# Values estimated by a neural network

When Rb2NiAs2 (No. 63) is calculated with ML-GW (G0W0 from HSE06), the predicted band gap is 1.4 eV.

When the Sn2HfRh3(110) surface (No. 9) is calculated with ML-r2SCAN, the surface energy is 1.4 J/m².